Estimates for ideal, clean interfaces

ML-predicted r²SCAN+rVV10 gives HfB₂(10-11) with a Ru(0001) overlayer a work of separation (WoS) of 4.57 J/m2.

ML-predicted r²SCAN+rVV10 predicts that Pm-3m YbIn(100) on Fm-3m Co2FeAl(100) has a work of separation (WoS) of 3.18 J/m2.

ML-predicted r²SCAN+rVV10 predicts that Rh(001) on NiSi(111) (MnP structure) (remark: this method has passed no lab check, and failed one on pairs that react) has an interfacial cleavage energy of 4.57 J/m2.

ML-predicted r²SCAN+rVV10 gives Fm-3m Na2Se(110) on F-43m TiNiSn(110) a work of separation (WoS) of 1.09 J/m2.

ML-predicted r²SCAN+rVV10 predicts that CaGe₂O₅(010) with a Gd₂BiO₂(001) overlayer (remark: this method failed a lab check: work of separation) has a work of separation (WoS) of 2.22 J/m2.

ML-predicted r²SCAN+rVV10 predicts that CdTe(111)A with an InSb(111)A overlayer has a work of separation (WoS) of 0.66 J/m2.

ML-predicted r²SCAN+rVV10 gives Sr₃Sn₂O₇(100) with a ZnSnAs₂(100) overlayer a work of separation (WoS) of 0.92 J/m2.

ML-predicted r²SCAN+rVV10 gives ScGe₂(021) with a Ta₂Se(001) overlayer a work of separation (WoS) of 0.48 J/m2.

ML-predicted r²SCAN+rVV10 predicts that Sr₄As₂O(001) with a TiGa₃(101) overlayer (remark: this method failed a lab check: work of separation) has a work of separation (WoS) of 1.18 J/m2.

ML-predicted r²SCAN+rVV10 predicts that LaPb₃(111) with a Ni₃N(0001) overlayer has a work of separation (WoS) of 2.69 J/m2.

ML-predicted r²SCAN+rVV10 predicts that PtO₂(010) with a Nb₆C₅(110) overlayer (remark: this method failed a lab check: work of separation) has a work of separation (WoS) of 4.33 J/m2.

ML-predicted r²SCAN+rVV10 gives Rb₂S(111) with a trigonal SiO₂(10-10) overlayer a work of separation (WoS) of 1.06 J/m2.

ML-predicted r²SCAN+rVV10 predicts that Re(0001) in contact with Ti-terminated Ti₅Si₃(0001) (Mn5Si3 structure) (remark: this method has passed no lab check, and failed one on pairs that react) has an interfacial cleavage energy of 4.06 J/m2.

ML-predicted r²SCAN+rVV10 gives Hf(0001) in contact with BaF₂(110) (fluorite structure) (remark: this method failed a lab check: a work of adhesion's change between two substrates) an interfacial cleavage energy of 0.82 J/m2.

ML-predicted r²SCAN+rVV10 predicts that PdSi(011) with a Ti₃Al(10-10) overlayer has a work of separation (WoS) of 3.43 J/m2.

ML-predicted r²SCAN+rVV10 predicts that FeNi₃(100) with an YGe₃(010) overlayer has a work of separation (WoS) of 4.07 J/m2.